Within ML-r2SCAN+rVV10 with HSE06 band edges, P63/mmc TlInS2(0001) on Fm-3m MgO(100) is found to have a ΔEv (TlInS₂ relative to MgO) of 2.1 eV.

Within ML-r2SCAN+rVV10 with HSE06 band edges, the monoclinic HfO₂(111̄)/cubic SrS(100) heterojunction is found to have a ΔEv (HfO₂ relative to SrS) of -1.9 eV.

Within ML-r2SCAN+rVV10 with HSE06 band edges, the rhombohedral Ga₇Te₁₀(011̄2)/cubic AlAs(110) heterojunction is found to have a ΔEv (Ga₇Te₁₀ relative to AlAs) of 0.4 eV.

the rhombohedral Fe₂O₃(011̄2)/TiO₂(101) (P4₂/mnm) heterojunction was studied in ML-r2SCAN+rVV10 with HSE06 band edges, where its ΔEv (Fe₂O₃ relative to TiO₂) equals 0.2 eV.

the β-TeO₃(011̄2)/rhombohedral Ga₃PO₇(112̄0) heterojunction was studied in ML-r2SCAN+rVV10 with HSE06 band edges, where its ΔEv (TeO₃ relative to Ga₃PO₇) equals -0.7 eV.

R-3c AlF3(10-14) on Fm-3m Cs2SnCl6(111) was studied in ML-r2SCAN+rVV10 with HSE06 band edges, where its ΔEv (AlF₃ relative to Cs₂SnCl₆) equals -5.0 eV.

Within ML-r2SCAN+rVV10 with HSE06 band edges, the tetragonal Ca₄Sb₂O(001)/tetragonal GeO₂(100) heterojunction, fit 2 is found to have a ΔEv (Ca₄Sb₂O relative to GeO₂) of 4.0 eV.

Within ML-r2SCAN+rVV10 with HSE06 band edges, P-3m1 ZrS2(0001) on F-43m GaN(110) is found to have a ΔEv (ZrS₂ relative to GaN) of -0.3 eV.

Within ML-r2SCAN+rVV10 with HSE06 band edges, Pa-3 ZnSe2(100) on I-42d CuGaSe2(110) is found to have a ΔEv (ZnSe₂ relative to CuGaSe₂) of -0.1 eV.

Within ML-r2SCAN+rVV10 with HSE06 band edges, the orthorhombic CaBr₂(010)/tetragonal HgCdTe₂(001) [zincblende (100)] heterojunction is found to have a ΔEv (CaBr₂ relative to HgCdTe₂) of -2.4 eV.

the pyrite-type PtAs₂(110)/orthorhombic SrH₂(001) heterojunction was studied in ML-r2SCAN+rVV10 with HSE06 band edges, where its ΔEv (PtAs₂ relative to SrH₂) equals 2.0 eV.

the monoclinic HfS₃(001)/monoclinic ScNbO₄(010) heterojunction was studied in ML-r2SCAN+rVV10 with HSE06 band edges, where its ΔEv (HfS₃ relative to ScNbO₄) equals 1.1 eV.

Pna21 MgGeN2(100) on P63/mmc InSe(0001) was studied in ML-r2SCAN+rVV10 with HSE06 band edges, where its ΔEv (MgGeN₂ relative to InSe) equals -0.7 eV.

Within ML-r2SCAN+rVV10 with HSE06 band edges, the rhombohedral B(011̄2)/trigonal MgI₂(011̄1) heterojunction is found to have a ΔEv (B relative to MgI₂) of 1.9 eV.

the cubic CaO(100)/trigonal Ag₂BaS₂(0001) heterojunction was studied in ML-r2SCAN+rVV10 with HSE06 band edges, where its ΔEv (CaO relative to Ag₂BaS₂) equals -0.8 eV.

the triclinic Nb₂Se₉(001)/bixbyite Dy₂O₃(110) heterojunction was studied in ML-r2SCAN+rVV10 with HSE06 band edges (remark: 4f levels left out), where its ΔEv (Nb₂Se₉ relative to Dy₂O₃) equals 1.6 eV.

Within ML-r2SCAN+rVV10 with HSE06 band edges, the cubic HgF₂(110)/tetragonal Sr₂TiO₄(001) heterojunction is found to have a ΔEv (HgF₂ relative to Sr₂TiO₄) of -1.3 eV.

Within ML-r2SCAN+rVV10 with HSE06 band edges, the orthorhombic AlO₂H(100)/rhombohedral RbLaS₂(0001) heterojunction, fit 3 is found to have a ΔEv (AlO₂H relative to RbLaS₂) of -5.2 eV.

Within ML-r2SCAN+rVV10 with HSE06 band edges, the cubic SrF₂(111)/tetragonal CuGaS₂(110) heterojunction is found to have a ΔEv (SrF₂ relative to CuGaS₂) of -4.8 eV.

P63/mmc InSe(0001) on I4/mmm Ca4Bi2O(001) was studied in ML-r2SCAN+rVV10 with HSE06 band edges, where its ΔEv (InSe relative to Ca₄Bi₂O) equals -1.7 eV.

Within ML-r2SCAN+rVV10 with HSE06 band edges, the hexagonal WSe₂(0001)/cubic Y₂O₃(110) heterojunction is found to have a ΔEv (WSe₂ relative to Y₂O₃) of 1.1 eV.

F-43m NbFeSb(100) on R3m BaTiO3(11-20) was studied in ML-r2SCAN+rVV10 with HSE06 band edges, where its ΔEv (NbFeSb relative to BaTiO₃) equals 2.8 eV.

Within ML-r2SCAN+rVV10 with HSE06 band edges, the cubic ZnTe(110)/cubic ZnSe(110) heterojunction is found to have a ΔEv (ZnTe relative to ZnSe) of 0.8 eV.

Within ML-r2SCAN+rVV10 with HSE06 band edges, I-42d CuGaS2(101) on I41/a CaZnF4(101) is found to have a ΔEv (CuGaS₂ relative to CaZnF₄) of 4.4 eV.

the cubic KCl(100)/tetragonal CuGaTe₂(110) heterojunction was studied in ML-r2SCAN+rVV10 with HSE06 band edges, where its ΔEv (KCl relative to CuGaTe₂) equals -3.3 eV.

R-3m Ca2AsI(0001) on Fm-3m MgS(100) was studied in ML-r2SCAN+rVV10 with HSE06 band edges, where its ΔEv (Ca₂AsI relative to MgS) equals 0.5 eV.

Within ML-r2SCAN+rVV10 with HSE06 band edges, the rhombohedral B₆As(0001)/rhombohedral Al₂O₃(011̄2) heterojunction is found to have a ΔEv (B₆As relative to Al₂O₃) of 3.2 eV.

the cubic Li₂S(111)/trigonal Hf₂N₂S(0001) heterojunction was studied in ML-r2SCAN+rVV10 with HSE06 band edges, where its ΔEv (Li₂S relative to Hf₂N₂S) equals -0.8 eV.

Within ML-r2SCAN+rVV10 with HSE06 band edges, the tetragonal Ca₄Sb₂O(001)/tetragonal ZnGeAs₂(101) heterojunction is found to have a ΔEv (Ca₄Sb₂O relative to ZnGeAs₂) of 0.1 eV.

Within ML-r2SCAN+rVV10 with HSE06 band edges, P-31m CaSb2O6(10-12) on Fd-3m Ca2Ta2O7(110) is found to have a ΔEv (CaSb₂O₆ relative to Ca₂Ta₂O₇) of -2.3 eV.

Within ML-r2SCAN+rVV10 with HSE06 band edges, the trigonal SnS₂(0001)/rhombohedral Bi₂Se₃(0001) heterojunction is found to have a ΔEv (SnS₂ relative to Bi₂Se₃) of -1.4 eV.

the t-ZrO₂(101)/hexagonal BeO(101̄0) heterojunction was studied in ML-r2SCAN+rVV10 with HSE06 band edges, where its ΔEv (ZrO₂ relative to BeO) equals 0.0 eV.